Surrogate-model predictions

film of Fd-3m MgCu2(111) on P4/mmm TiAlN2(001) [rock salt (100)]; ML-estimated r2SCAN+rVV10; ideal work of separation 2.33 J/m^2
film of Pm-3m Sc3InN(110) on Pm-3n Nb3Au(110); ML-estimated r2SCAN+rVV10; ideal work of separation 3.01 J/m^2
film of I4/mmm Pa(110) on I4/mcm W5Si3(101); ML-estimated r2SCAN+rVV10; ideal work of separation 4.22 J/m^2
film of C2/m TaTe2(20-1) on I4/mcm Mo5Si3(100); ML-estimated r2SCAN+rVV10; ideal work of separation 1.36 J/m^2
film of Pm-3n V3Sb(110) on P-4m2 InGaP2(100) [zincblende (110)]; ML-estimated r2SCAN+rVV10 (remark: this method failed a lab check: work of separation); ideal work of separation 4.07 J/m^2
film of Pnma CsPbBr3(010) on Immm Na2PtO2(001); ML-estimated r2SCAN+rVV10; ideal work of separation 0.53 J/m^2
Pd(001)/paratellurite-structured TeO2(101) interface; ML-estimated r2SCAN+rVV10 (remark: this method failed a lab check: a work of adhesion's change between two substrates); ideal work of separation 1.11 J/m^2
film of Fm-3m Al(110) on Pnma TiB(101); ML-estimated r2SCAN+rVV10; ideal work of separation 3.42 J/m^2
film of I4/mcm CoSn2(101) on I4/mmm VNi3(101); ML-estimated r2SCAN+rVV10; ideal work of separation 3.69 J/m^2
film of I4/mcm Ta2B(001) on Fm-3m K2O(111); ML-estimated r2SCAN+rVV10 (remark: this method failed a lab check: work of separation); ideal work of separation 0.7 J/m^2
Ni(111) on Pd2Si(10−11) (Fe2P structure); ML-estimated r2SCAN+rVV10 (remark: this method has passed no lab check, and failed one on pairs that react); ideal work of separation 3.18 J/m^2
Pt(001)/YB-terminated aluminium diboride-structured YB2(11−21) interface; ML-estimated r2SCAN+rVV10 (remark: this method has passed no lab check, and failed one on pairs that react); ideal work of separation 4.65 J/m^2
film of Pm-3m ScPd3(100) on I4/mcm Cr5B3(001); ML-estimated r2SCAN+rVV10; ideal work of separation 4.66 J/m^2
I4/mmm TiGa3(112) on Pm-3m Ca3BiN(110); ML-estimated r2SCAN+rVV10 (remark: this method failed a lab check: work of separation); ideal work of separation 1.06 J/m^2
film of P6/mmm NbAu2(10-10) on P42/mnm GeO2(100); ML-estimated r2SCAN+rVV10 (remark: this method failed a lab check: work of separation); ideal work of separation 2.46 J/m^2
film of Pnma Pt3Ge2(001) on Pmn21 Cu2CdSiS4(010); ML-estimated r2SCAN+rVV10 (remark: this method failed a lab check: work of separation); ideal work of separation 0.59 J/m^2
film of Pm-3m SrZrO3(100) on F-43m CdS(100); ML-estimated r2SCAN+rVV10; ideal work of separation 1.18 J/m^2
film of Amm2 BaTiO3(010) on I4/mmm Pr2O2Te(103); ML-estimated r2SCAN+rVV10; ideal work of separation 1.27 J/m^2
film of R-3m HgIn(01-12) on Cmce FeSi2(010); ML-estimated r2SCAN+rVV10 (remark: this method failed a lab check: work of separation); ideal work of separation 1.71 J/m^2
I-4 Zr3Te(110) on Im-3m Fe(110); ML-estimated r2SCAN+rVV10; ideal work of separation 3.98 J/m^2
P-3m1 Ni2In3(0001) on Pm-3n Nb3Au(111); ML-estimated r2SCAN+rVV10; ideal work of separation 3.37 J/m^2
film of P-31m Ta2N(0001) on I4/mmm MoSi2(110); ML-estimated r2SCAN+rVV10; ideal work of separation 5.16 J/m^2
film of C2/m Hf2Te(001) on Pm-3m LaCd(110); ML-estimated r2SCAN+rVV10; ideal work of separation 1.41 J/m^2